Machine-learning estimates for materials that may not exist.

monoclinic InGa3N4 [Cm], Ga-site Si (Si_Ga) / an ML model of the study of a defect (r2SCAN, against HSE06's band edges) (remark: further charges may be stable) / defect's formation energy in mid-gap, under the growth that favours it -0.64 eV